| formula | functional | rigid work of separation [J/m^2] |
|---|---|---|
| 1L BiOCl in contact with Ti$_3$C$_2$Cl$_2$ | ML-r2SCAN+rVV10 | 0.21 |